Neural-network predictions (not first-principles results)

With ML-r²SCAN, we obtain for v_O⁰ in monoclinic BaP₃NO₁₁ (P2₁/c) (O-rich growth conditions) a change in total magnetic moment of -0.01 Bohr magnetons.
With ML-r²SCAN, we obtain for orthorhombic Y₃Ge₂Se (Immm) an imaginary part of the interband dielectric function at 0.75 eV of 20.1.
With ML-r²SCAN, we obtain for trigonal ReInBaO₆ (P3̄1c) an electron effective mass m_n* (density of states) of 1.34 m₀.
With ML-r²SCAN, we obtain for monoclinic CaAu₂GeCu (C2/m) a stiffness coefficient c33 of 120 GPa.
With ML-r²SCAN, we obtain for RhCu5Au2 (I4/mmm) (remark: probably metallic, and in good metals electrons carry most of the heat) a glass limit of κ_lat of 0.814 W/m·K.
Calculations on triclinic Sb₂V₄O₉ (P1̄) with ML-r2SCAN+U yield a predicted minimum vertical gap between the valence and conduction bands of 0.48 eV.
With ML-r²SCAN, we obtain for tetragonal Ag₂ScMg₃ (P4/mmm) a P-wave velocity V_P of 4.68 km s⁻¹.
With ML-r²SCAN, we obtain for trigonal TiZr₂Ge₃ (P3̄m1) a highest phonon frequency ω_max of 289 1/cm.
With ML-r²SCAN, we obtain for rhombohedral Au₄MgCa₂Ba (R3̄m) a ħω_p (intraband, unscreened) of 3.47 eV.
Calculations on orthorhombic TaHgO₃ (Pnma) (temp. 300 K) with ML-r²SCAN yield a τ_median of heat-conducting phonons of 2.18 ps.
With ML-r²SCAN, we obtain for orthorhombic GaAg₄Sr (Pmma) a reflectivity at 450 nm of 66.8 %.
With ML-r²SCAN, we obtain for monoclinic NbInS₄ (C2/c) an electron polaron mass of 1.03 m₀.
With ML-HSE, we obtain for I vacancy in RbZn2(AlO3)I2 (R32) (remark: further charges may be stable) an E_CBM - E(0/-1) of 0.70 eV.
With ML-HSE, we obtain for tetragonal ZnPoF₆ (P4₂/ncm) an electronic part of the polarisability (α_el) of 9.6 Å³ per formula unit.
Calculations on monoclinic NaRhS₂O₈ (C2/m) with ML-r2SCAN+rVV10 shifted to the HSE06 gap yield a predicted optical absorption onset relative to E_g of 0.323 eV.
With ML-r2SCAN+rVV10, we obtain for triclinic C₁₂H₁₀BiI₃N₂ (P1̄) a net magnetization of 0.001 Bohr magnetons per atom.
Calculations on hexagonal NbCsS₂ (P6₃/mmc) with ML-r²SCAN yield a density-of-states mass m_d* for holes of 1.33 m₀.
Calculations on WPd5P (P4/mmm) with ML-r²SCAN yield a volume per atom of 14.9 Å³ per atom.
Calculations on monoclinic InLa₂Si (P2₁/m) with ML-r²SCAN yield an imaginary part of the interband dielectric function at 1.25 eV of 18.4.
With ML-r2SCAN + spin-orbit coupling, we obtain for orthorhombic Nb₂AgF₁₁ (Ibam) a spin-splitting coefficient α_VB of 0.0000 eV Å.
Calculations on tetragonal Zn₄Co₄Mg (P4₂/nmc) with ML-r²SCAN yield an energy of the lowest-lying plasmon of 13.8 eV.
Calculations on monoclinic Ga₉Ni₂ (P2₁/c) with ML-r²SCAN yield a density of electronic states at ε_F of 0.270 per eV per atom.
With ML-r²SCAN, we obtain for orthorhombic Pd₅YAs₂ (Immm) a stiffness coefficient c13 of 115 GPa.
Calculations on Li2Ag4Br3Cl3 (R-3c) with ML-r2SCAN+rVV10 shifted to the HSE06 gap yield a predicted optical absorption onset relative to E_g of 0.561 eV.